# Values estimated by a neural network for materials that may not exist (not simulated directly)

With ML-DFT-r2SCAN, we obtain for Y3Lu3Sc4Ga3Pd10 [Cmcm] a reflectance at the local minimum of the reflection spectrum of 34.7 %. Calculations on Zn(VO)2(PO4)2 [P21/c] with ML-r²SCAN+U yield a Debye temperature from the mean lattice vibrational frequency of 922 K. With ML-DFT-r2SCAN, we obtain for Fe3NiSi3 [Pnma] an abs((N_↑ − N_↓)/(N_↑ + N_↓)) at EF of 0.4 %. With ML-r²SCAN+U and HSE06, we obtain for SrCrGe2O7 [C2] a magnitude of the hydrostatic piezoelectric coefficient dh of 3.23 pC/N. With ML-DFT-r2SCAN, we obtain for a neutral La monovacancy (V(La)) in LaPd2Sb [Pnma] (La-rich limit) an E_f (unrelaxed) of 4.33 eV. Calculations on P incorporated on the Si sublattice (P(Si)) in Mg2SiO4 [Cmc21] (optimal growth conditions for forming the defect) with ML-r²SCAN with HSE06 band edges (remark: further charges may be stable) yield a formation energy at the VBM for charge state +1 of -1.57 eV. With ML-DFT-r2SCAN, we obtain for Hf2O(AsO4)2 [Cmce] (for T = 300 K) a κph of 3.40 W m-1 K-1. With ML-DFT-r2SCAN, we obtain for LiPO3 [R-3c] an in-plane (ab) electron effective mass of 0.61 m_e. Calculations on SrCaCu(PO4)2 [P-1] with ML-r²SCANh, of the electrons alone, at long wavelengths yield a birefringence Δn of 0.077. With ML-DFT-r2SCAN, we obtain for Sc17HfB36 [R-3m] a reflectivity (450 nm) of 43.9 %. Calculations on a neutral Ti monovacancy (V(Ti)) in TiAgSi [Pnma] (Ti-rich limit) with ML-DFT-r2SCAN yield an E_f (unrelaxed) of 2.48 eV. With ML-DFT-r2SCAN, we obtain for CaAgAsO4 [Cmcm] a hydrostatic pressure coefficient of the energy gap of 9 meV/GPa.